Calculated results with some random noise added

With approximate HSE06, we obtain for a pair made of the O vacancy and a Ti dopant on a Hf site (V(O)–Ti(Hf)) in orthorhombic HfO₂ in #29 a binding energy of the complex for (Ti(Hf)–V(O))′ formed from Ti(Hf)′ + V(O)× (energy released on pairing) of 0.33 eV.